Sr2SnS4(100)/Ca5P3O12F(11-20) interface / ML-r²SCAN+rVV10 with HSE06 band edges / valence-band offset (Sr2SnS4 minus Ca5P3O12F): 1.77 eV
hexagonal MoS2(0001)/hexagonal GaN(0001)B interface, lattice match 2 / ML-r²SCAN+rVV10 with HSE06 band edges / valence-band offset (MoS2 minus GaN): 0.27 eV
F-43m CuI(100) on Ibam Na3AgO2(110) / ML-r²SCAN+rVV10 with HSE06 band edges / valence-band offset (CuI minus Na3AgO2): -0.10 eV
Fm-3m SrF2(111) on R-3c InF3(11-20) / ML-r²SCAN+rVV10 with HSE06 band edges / valence-band offset (SrF2 minus InF3): 0.95 eV
CaB2O4(001)/KCl(100) interface, lattice match 3 / ML-r²SCAN+rVV10 with HSE06 band edges / valence-band offset (CaB2O4 minus KCl): 0.22 eV
NiTiO3(0001)/InP(111)B interface, lattice match 3 / ML-r²SCAN+rVV10 with HSE06 band edges / valence-band offset (NiTiO3 minus InP): -1.81 eV
NaBr(110)/BaO(100) interface, lattice match 2 / ML-r²SCAN+rVV10 with HSE06 band edges / valence-band offset (NaBr minus BaO): -1.72 eV
Pmn21 Cu2HgSiS4(010) on F-43m GaAs(111)B, fit 2 / ML-r²SCAN+rVV10 with HSE06 band edges / valence-band offset (Cu2HgSiS4 minus GaAs): -1.13 eV
I4/mmm Ba4As2O(001) on P-3m1 La2O2S(01-11), fit 2 / ML-r²SCAN+rVV10 with HSE06 band edges / valence-band offset (Ba4As2O minus La2O2S): 2.08 eV
AgI(110)/LiOH(001) interface / ML-r²SCAN+rVV10 with HSE06 band edges / valence-band offset (AgI minus LiOH): 0.23 eV
SrS(100)/Bi2TeO5(100) interface / ML-r²SCAN+rVV10 with HSE06 band edges / valence-band offset (SrS minus Bi2TeO5): 0.95 eV
Pm-3m BaZrO3(110) on P3121 BeF2(10-11) / ML-r²SCAN+rVV10 with HSE06 band edges / valence-band offset (BaZrO3 minus BeF2): 4.05 eV
NbO2(100)/Gd3BiO3(100) interface / ML-r²SCAN+rVV10 with HSE06 band edges (remark: 4f levels left out) / valence-band offset (NbO2 minus Gd3BiO3): -1.61 eV
OsAs2(010)/CdP2(100) interface / ML-r²SCAN+rVV10 with HSE06 band edges / valence-band offset (OsAs2 minus CdP2): -0.03 eV
PtO2(010)/KErTe2(0001) interface / ML-r²SCAN+rVV10 with HSE06 band edges (remark: 4f levels left out) / valence-band offset (PtO2 minus KErTe2): -1.37 eV
NdSF(001)/PbClF(001) interface / ML-r²SCAN+rVV10 with HSE06 band edges (remark: 4f levels left out) / valence-band offset (NdSF minus PbClF): 1.29 eV
ZnTe(110)/BeSe(110) interface / ML-r²SCAN+rVV10 with HSE06 band edges / valence-band offset (ZnTe minus BeSe): 0.91 eV
InS(010)/SnO(001) interface / ML-r²SCAN+rVV10 with HSE06 band edges / valence-band offset (InS minus SnO): -1.16 eV
rhombohedral InSe(0001)/AlInP2(100) [zincblende (110)] interface, lattice match 4 / ML-r²SCAN+rVV10 with HSE06 band edges / valence-band offset (InSe minus AlInP2): 0.06 eV
RbF(100)/CuInSe2(101) interface / ML-r²SCAN+rVV10 with HSE06 band edges / valence-band offset (RbF minus CuInSe2): -2.88 eV
Fm-3m SrSe(100) on Pca21 HfO2(100) / ML-r²SCAN+rVV10 with HSE06 band edges / valence-band offset (SrSe minus HfO2): 2.84 eV
SrMoO4(001)/Si3Ge(112) [diamond structure (110)] interface / ML-r²SCAN+rVV10 with HSE06 band edges / valence-band offset (SrMoO4 minus Si3Ge): -4.41 eV
SnF4(001)/GaSb(100) interface / ML-r²SCAN+rVV10 with HSE06 band edges / valence-band offset (SnF4 minus GaSb): -5.61 eV
Ag2BaGeS4(001)/TeO2(110) interface / ML-r²SCAN+rVV10 with HSE06 band edges / valence-band offset (Ag2BaGeS4 minus TeO2): 1.47 eV
ZnGeN2(100)/Li3TaO4(001) interface / ML-r²SCAN+rVV10 with HSE06 band edges / valence-band offset (ZnGeN2 minus Li3TaO4): 1.76 eV
RbHoSe2(10-14)/TaVO5(010) interface / ML-r²SCAN+rVV10 with HSE06 band edges (remark: 4f levels left out) / valence-band offset (RbHoSe2 minus TaVO5): 3.16 eV
KrF2(112)/trigonal Si3N4(10-10) interface / ML-r²SCAN+rVV10 with HSE06 band edges / valence-band offset (KrF2 minus Si3N4): -1.28 eV
P4/nmm LiOH(001) on P63/mmc GaS(0001) / ML-r²SCAN+rVV10 with HSE06 band edges / valence-band offset (LiOH minus GaS): -0.06 eV
SnSe(100) [Pnma]/As2Te3(001) interface / ML-r²SCAN+rVV10 with HSE06 band edges / valence-band offset (SnSe minus As2Te3): 0.09 eV
La2Zr2O7(110)/GaAs(111)A interface, lattice match 3 / ML-r²SCAN+rVV10 with HSE06 band edges / valence-band offset (La2Zr2O7 minus GaAs): -3.54 eV
Sr2NBr(0001)/CaGeN2(110) interface / ML-r²SCAN+rVV10 with HSE06 band edges / valence-band offset (Sr2NBr minus CaGeN2): -0.91 eV
monoclinic ZrO2(110)/AlF3(10-14) interface / ML-r²SCAN+rVV10 with HSE06 band edges / valence-band offset (ZrO2 minus AlF3): 3.49 eV